Values estimated by a neural network for possibly hypothetical materials

## Mn3ZnCO (P-3m1)
ML-DFT-r2SCAN results
ω_p: 2.25 eV

## metallic silver (P63/mmc, no. 194), Te at infinite dilution
ML-DFT-r2SCAN results
solution energy E_sol (elemental solute reference): 0.21 eV

## K2Pd3S4 (Fmmm)
ML-DFT-r2SCAN results
remark: without LO-TO splitting
highest phonon wavenumber at q = 0 (without LO–TO splitting): 352 cm⁻¹

## perovskite samarium scandium oxide, at a temperature of 300 K
ML-r²SCAN+U results
κ_L (isotopically pure): 4.8 W/m-K

## AgMg (110) bonded to zircon-type ZrSiO4 (101)
ML-r²SCAN+rVV10 results
remark: this method failed a lab check
work of separation W_sep: 1.32 J/m^2

## Sn2Te3 (P-3m1, no. 164)
ML-DFT-HSE06 results
estimated bandgap: 0.00 eV

## amorphous Sb oxynitride with 20% N
ML-DFT-r2SCAN results
remark: a learned potential made the glass
estimated E_g including tail states: 2.12 eV

## Fm-3m ThSe (100)/R-3m NaRhO2 (10-14) interface
ML-r²SCAN+rVV10 with HSE06 band edges results
remark: this method failed a lab check
n-type SBH: 1.39 eV